Q: What does an ML model of a dielectric-dependent hybrid + SOC give for the interface of β-AlGaO$_3$ with β-Al$_{0.75}$In$_{0.25}$GaO$_3$ on a ($\bar{2}$01) β-Al$_{0.25}$In$_{0.25}$Ga$_{1.5}$O$_3$ substrate (remark: this method failed a lab check)?
A: The barrier height for electrons going from β-AlGaO$_3$ to β-Al$_{0.75}$In$_{0.25}$GaO$_3$ is -0.25 eV.

Q: What does an ML model of a dielectric-dependent hybrid + SOC give for the interface of Ba$_{0.5}$Ca$_{0.5}$HfO$_3$ with CaSn$_{0.5}$Ge$_{0.5}$O$_3$ on a (001) SrZr$_{0.5}$Hf$_{0.5}$O$_3$ substrate (remark: this method failed a lab check)?
A: The barrier height for electrons going from Ba$_{0.5}$Ca$_{0.5}$HfO$_3$ to CaSn$_{0.5}$Ge$_{0.5}$O$_3$ is -2.21 eV.

Q: What does an ML model of a dielectric-dependent hybrid + SOC give for the interface of Ba$_{0.5}$Ca$_{0.5}$TiO$_3$ with LaSc$_{0.5}$Lu$_{0.5}$O$_3$ on a (001) LaScO$_3$ substrate (remark: this method failed a lab check)?
A: The barrier height for electrons going from Ba$_{0.5}$Ca$_{0.5}$TiO$_3$ to LaSc$_{0.5}$Lu$_{0.5}$O$_3$ is 3.14 eV.

Task: estimate the ML model of a dielectric-dependent hybrid + SOC result for the interface of β-In$_{0.25}$Ga$_{1.75}$O$_3$ with β-AlIn$_{0.5}$Ga$_{0.5}$O$_3$ on a (010) β-Al$_{1.5}$In$_{0.5}$O$_3$ substrate (remark: this method failed a lab check).
Answer: barrier height for electrons going from β-In$_{0.25}$Ga$_{1.75}$O$_3$ to β-AlIn$_{0.5}$Ga$_{0.5}$O$_3$ 0.26 eV